Estimated by a model fitted to DFT

Q: What does surrogate r2SCAN give for the -2 state of the In_C-V_C pair in SiC (4H)?
A: The activation energy for migration is 4.67 eV.

Q: What does ML-estimated r2SCAN give for Mo on interstitial sites with charge +6 in Ga2O3 in C2/m (β-phase)?
A: The migration barrier is 1.97 eV.

Task: estimate the ML-predicted r2SCAN result for the Zr interstitial with charge +4 in rhombohedral YOF.
Answer: hopping barrier for long-range diffusion 2.55 eV

Q: What does estimated DFT-HSE06 give for interstitial vanadium diffusion in zincblende ZnTe (3+ charge state)?
A: The migration barrier is 1.33 eV.